Estimates, from a fitted model

Columns: ML-estimated forbidden gap [eV]; ML-estimated shear modulus μ [GPa]; ML-estimated thermal conductivity [W/(m K)]
Ga0.07SPb0.93: 0.85 23.6 1.09
LaAgBi₂Te₂S₃: 0.56 19.4 0.52
Al0.6CuIn0.4Se2: 1.77 25.7 2.33
SrB₂Se₄: 2.89 17.2 1.94
Ba₀.₁Ca₀.₉Se: 3.82 33.0 4.66
NdInSe3: 1.23 25.9 0.84
Rb2Ni2TeO6: 2.71 29.2 2.50
Sb₀.₄₂Bi₀.₅₈SeI: 1.39 11.2 0.61
TmTaSe₄: 0.93 22.5 1.58
Cd₃MoSe₂O₁₀: 3.97 22.3 1.21
RbEuSi₀.₀₅Ge₀.₉₅Se₄: 1.40 11.1 0.86
Sm₃ONSe₂: 2.15 39.3 2.24
GaSb₀.₂As₀.₈: 0.96 42.8 11.6
EuTl₂GeSe₄: 1.64 12.4 0.496
AuOF: 1.95 27.7 5.4
Ti₀.₁₅Mo₀.₈₅S₂: 1.32 40.6 17.3
K₅.₉₂Na₀.₀₈MnSe₄: 2.40 9.6 1.34
BaTa₂P₀.₁V₁.₉O₁₁: 2.45 41.3 2.56
RbV2Br3O13: 2.39 15.5 1.20
Rb₃Lu₂Cl₉: 6.89 9.9 1.08
Eu₂Mo₀.₉W₀.₁O₆: 3.06 55 3.66
Cu₂GeS₀.₄Se₂.₆ (Cc): 1.01 25.3 1.12
MgH₆Sn: 3.04 19.5 2.71
NiS₀.₉₆O₀.₀₄ (P6₃/mmc): 0.36 47.0 9.9